Surrogate-model predictions

surrogate HSE06 gives a nearest-neighbor pair of a lithium interstitial and interstitial hydrogen in hexagonal GaN (remark: shallow levels aren't counted) a ε(+2/0) referenced to the valence band edge of 2.21 eV.

surrogate HSE06 gives a single Se atom replacing N as a nearest neighbour of the Fe_Al substitutional defect in wurtzite AlN (P63mc) an association energy for Fe_Al(0) + Se_N(+1) → Fe_Al–Se_N(+1) of 0.35 eV.

ML-predicted HSE06 predicts that the interstitial Mn atom in charge state +2 in Al2O3 (corundum) has a rate-limiting migration barrier of 3.45 eV.

ML-predicted HSE06 gives oxygen-site sulfur adjacent to vanadium at an interstitial site in wurtzite zinc(II) oxide a binding energy for S_O^{0} + vanadium_i^{+3} → (S_O-vanadium_i)^{+3} (positive means attraction) of 0.09 eV.

ML-HSE06 predicts that Ca at a Sn site paired with Ta on the Sn site in rutile SnO2 (remark: shallow levels aren't counted) has a ε(0/-1) − E_V of 0.85 eV.

ML-estimated HSE06 gives a nearest-neighbor pair of a Ni_i interstitial and W at an In site in bixbyite In2O3 a binding energy (positive if they attract) (W_In(+3) + Ni_i(0) + 2 e⁻ → W_In–Ni_i(+1)) of 0.53 eV.

ML-predicted HSE06 gives P on the Si site next to a Zn atom occupying a Si site in zinc-blende SiGe (F-43m) (an ordered alloy) a binding energy (Fermi level at the conduction band's bottom) of 0.64 eV.

estimated HSE06 gives P on Hf's site next to interstitial O in monoclinic HfO2 (P21/c) a binding energy at E_F = mid-gap of 1.37 eV.

estimated HSE06 predicts that W at a site normally held by Hf immediately neighbouring Cu at a site normally held by Zr in Hf0.5Zr0.5O2 in hafnia's polar orthorhombic form, with Hf and Zr in alternate (001) planes has a binding energy for E_F pinned at the host's own trapped hole's level of 0.2 eV.

ML-predicted HSE06 gives the As_Si-H_Si pair in 4H-SiC a binding energy (Fermi level at mid-gap) of 0.96 eV.

ML-HSE06 gives Al occupying one La site adjacent to As at a site normally held by La in hexagonal La2O3 a complex binding energy, Al_La(0) + As_La(-4) → Al_La–As_La(-4) of 0.42 eV.

ML-estimated HSE06 gives an empty B lattice site next to In substituting for B in c-BN a complex binding energy, In_B(0) + v_B(-1) → In_B–v_B(-1) of 1.87 eV.

estimated r2SCAN gives H on interstitial sites, q = -1 in rhombohedral LaAlO3 a rate-limiting migration barrier of 0.97 eV.

surrogate HSE06 gives the first-neighbour pair formed by a single O vacancy and one C atom in an interstitial position in alpha-quartz SiO2 a binding energy for v_O(0) + C_i(-2) → v_O–C_i(-2) of 1.44 eV.

ML-HSE06 predicts that the 1NN complex of Mo on the C sublattice with one Be atom in place of a host C atom in cubic diamond (C) has a binding energy in the neutral charge state of 7.66 eV.

ML-estimated HSE06 gives substitutional nitrogen on the oxygen sublattice beside aluminum replacing a gallium atom in β-Ga2O3 (C2/m) a binding energy (positive if they attract) (Al_Ga(0) + N_O(+3) → Al_Ga–N_O(+3)) of -0.31 eV.

surrogate HSE06 gives B on Mg's site next to Be on Mg's site in rock-salt MgO (remark: shallow levels aren't counted) a transition level above valence band (+2/+1) of 0.35 eV.

ML-estimated HSE06 predicts that Bi substituting for Ge next to a vacancy on the Ge site in Ge-I (remark: shallow levels aren't counted) has an energy of the -2/-3 transition above the valence band top of 0.6 eV.

estimated r2SCAN predicts that Ca migration by the interstitial mechanism in LiTaO3 (R3c) (rhombohedral, charge +2) has a migration enthalpy of 2.04 eV.

estimated HSE06 predicts that P on Si's site next to interstitial Li in diamond cubic Si has an energy gain upon P_Si(+1) + Li_i(+1) → P_Si–Li_i(+2) of -0.55 eV.

surrogate r2SCAN gives germanium hopping via vacancies in BAs (F-43m) (zinc-blende, on B's site, paired with a vacancy of B, charge 0) a long-range migration barrier of 3.92 eV.

ML-HSE06 gives nickel on the gallium site beside fluorine at an arsenic site in zinc-blende GaAs a binding energy with pair and constituents neutral of 1.45 eV.

surrogate HSE06 predicts that the Y-on-In substitution as a nearest neighbour of F on the P sublattice in zinc-blende InP (F-43m) has a Fermi-level-dependent binding energy at the valence band's top of 0.57 eV.

estimated HSE06 gives Cu on the Sc sublattice adjacent to F on the O sublattice in cubic Sc2O3 (Ia-3) a neutral binding energy of 4.47 eV.